Surrogate-model predictions

## hexagonal Hf2S(0001) on tetragonal PbF4(001)
estimated r2SCAN+rVV10 results
remark: this method failed a lab check: work of separation
interfacial work of separation: 8.88 J/m²